Hf6O11(OH)2 [C2/m, No. 12] by ML-r²SCAN → intensity of the strongest IR band 2640 km/mol
sodium erbium selenide NaErSe2 [R-3m, No. 166] by ML-r²SCAN and PBEsol+U → intensity of the strongest IR band 602 km/mol
Ni(HSO4)2 [P21/c, No. 14] by ML-r²SCAN → intensity of the strongest IR band 3146 km/mol
Ga4SiSnS10 [P42/m, No. 84] by ML-r²SCAN → intensity of the strongest IR band 1238 km/mol
gold indium oxide Au3InO6 [C2/m, No. 12] by ML-r²SCAN+U and HSE06 → intensity of the strongest IR band 1817 km/mol
Au2ZnSiTe2Se2 [C2, No. 5] by ML-r²SCAN → intensity of the strongest IR band 334 km/mol
calcium magnesium selenide Ca4MgSe5 [Immm, No. 71] by ML-r²SCAN → intensity of the strongest IR band 809 km/mol
Rb2SbOF5 [I4mm, No. 107] by ML-r²SCAN → intensity of the strongest IR band 517 km/mol
C18H12N6O4Cu [C2, No. 5] by ML-r²SCAN+rVV10 and r²SCAN → intensity of the strongest IR band 2084 km/mol
gold copper oxide AuCuO3 [Ama2, No. 40] by ML-r²SCAN → intensity of the strongest IR band 852 km/mol
AgSGaO [Pnnm, No. 58] by ML-r²SCAN → intensity of the strongest IR band 407 km/mol
Mn2PdBr2Cl4 [I4/mmm] by ML-r²SCAN+rVV10 and r²SCAN → intensity of the strongest IR band 497 km/mol
Al2GeTe [I-42d, No. 122] by ML-r²SCAN+rVV10 and r²SCAN → intensity of the strongest IR band 380 km/mol
Ag4CdGe2S7 [Cc, No. 9] by ML-r²SCAN → intensity of the strongest IR band 478 km/mol
Pb2(BO3)Br [P321, No. 150] by ML-r²SCAN → intensity of the strongest IR band 2910 km/mol
CrSbS [P213, No. 198] by ML-r²SCAN and HSE06 → intensity of the strongest IR band 265 km/mol
silver indium chromium sulfide AgInCr4S8 [F-43m, No. 216] by ML-r²SCAN and HSE06 → intensity of the strongest IR band 2002 km/mol
barium titanium sulfide Ba2TiS4 [I4/mmm, No. 139] by ML-r²SCAN+rVV10 and r²SCAN → intensity of the strongest IR band 3557 km/mol
Rb2P7Br [P1, No. 1] by ML-r²SCAN+rVV10 and r²SCAN → intensity of the strongest IR band 94 km/mol
zinc vanadium oxide Zn2V2O7 [C2/m, No. 12] by ML-r²SCAN → intensity of the strongest IR band 3822 km/mol
bismuth aluminum selenide BiAl3Se4 [P63mc, No. 186] by ML-r²SCAN+rVV10 and r²SCAN → intensity of the strongest IR band 1230 km/mol
cadmium beryllium sulfide CdBeS2 [I-42d, No. 122] by ML-r²SCAN → intensity of the strongest IR band 750 km/mol
Zr(AsO4)F [Pnma] by ML-r²SCAN → intensity of the strongest IR band 1350 km/mol
beryllium zinc sulfide BeZn3S4 [Pm, No. 6] by ML-r²SCAN → intensity of the strongest IR band 570 km/mol
calcium hafnium nitride CaHfN2 [I-42d, No. 122] by ML-r²SCAN → intensity of the strongest IR band 2278 km/mol
Ca2ZnAsP [Cmc21, No. 36] by ML-r²SCAN+rVV10 and r²SCAN → intensity of the strongest IR band 514 km/mol
C14H8N2O6U [P-1, No. 2] by ML-r²SCAN+rVV10 and r²SCAN → intensity of the strongest IR band 4391 km/mol
YBSe3 [Pna21, No. 33] by ML-r²SCAN → intensity of the strongest IR band 446 km/mol
BaSi4O9 [Ama2, No. 40] by ML-r²SCAN+U and HSE06 → intensity of the strongest IR band 1735 km/mol
Sr4(ZrN2)N2 [Pnma, No. 62] by ML-r²SCAN → intensity of the strongest IR band 1812 km/mol
cesium lithium antimonide CsLi2Sb [Pmmn, No. 59] by ML-r²SCAN+rVV10 and r²SCAN → intensity of the strongest IR band 269 km/mol
Gd3PdAlS7 [P63] by ML-r²SCAN and HSE06 → intensity of the strongest IR band 986 km/mol